Approximate values: calculated results with some random noise added.

Going by approximate r2SCAN (VASP, relaxed, k points: 3), the n-SBH change for B for Ge in the film (site 5, with 2 Ti, 2 Ge and 2 Si as neighbours) at a contact of amorphous Ti0.50(Si,Ge)0.50 on Si0.5Ge0.5, wide sample 9 should be -0.07 eV.
With the approximate r2SCAN (VASP, relaxed) functional, the n-SBH change for silicon contacted by amorphous Ti$_{0.33}$Si$_{0.67}$ (sample 4) with S in place of Si at site 2 of plane 1 (4 neighboring Si atoms) works out to -0.2 eV.
We report the approximate r2SCAN (VASP, relaxed) n-SBH change for B_Si in the film at the a-Ti$_{0.33}$(Si,Ge)0.67/Si$_{0.5}$Ge$_{0.5}$ interface (sample 3, site 2, neighbors: 2 Ti, 3 Ge, 1 Si) as 0.1 eV.
For substitutional B on Si site 2 (1 Ti and 3 Si neighbors) in layer 2 of the a-Ti$_{0.50}$Si$_{0.50}$/Si interface (sample 16), the n-SBH change at the approximate r2SCAN (Ansatz, unrelaxed, k points: 2) level of theory is about 0.10 eV.
